# Surrogate-model predictions for materials that may not exist (not first-principles results)

| compound | space group | theory | C33 [GPa] |
|---|---|---|---|
| Ca2CoSeO6 | P21/c | ML-r2SCAN+U | 256 |
| Hf4In2Pd2Pt3Au | Cmmm | ML-r2SCAN | 231 |
| Al6Ga2HgMg3Te16 | I-4, #82 | ML-r2SCAN+rVV10 | 51 |
| B2CNi2Sm | I4/mmm, #139 | ML-r2SCAN | 293 |
| GeMn4Rh3Zr | P4/mmm, #123 | ML-r2SCAN | 204 |
| Al10PSc5Sn2 | P-4m2, #115 | ML-r2SCAN | 149 |
| AsNi4Sb3Sr2 | P-4m2, #115 | ML-r2SCAN | 135 |
| Hf2Sc2Zn3 | P6_3mc, #186 | ML-r2SCAN | 169 |
| Bi2PdPt2 | Cc, #9 | ML-r2SCAN | 146 |
| In2Ta3S6 | R32 | ML-r2SCAN | 40 |
| CaO3Pb | Pnma, #62 | ML-r2SCAN+U | 204 |
| Al2Co3Ga2 | R-3m, #166 | ML-r2SCAN | 258 |